{"compound": "amorphous Mg0.35Si0.35Ge0.26Sr0.04O1.61", "method": "ML-r2SCAN+rVV10", "remark": "a learned potential made the glass", "gravimetric density [g/cm3]": 3.30}
{"compound": "amorphous Hf0.64Mg0.36O1.64", "method": "ML-r2SCAN+rVV10", "remark": "a learned potential made the glass", "gravimetric density [g/cm3]": 7.84}
{"compound": "amorphous Hf0.66P0.34O2.17", "method": "ML-r2SCAN+rVV10", "remark": "a learned potential made the glass", "gravimetric density [g/cm3]": 6.56}
{"compound": "amorphous Al0.11Si0.18Te0.19Se0.52", "method": "ML-r2SCAN+rVV10", "remark": "a learned potential made the glass", "gravimetric density [g/cm3]": 3.93}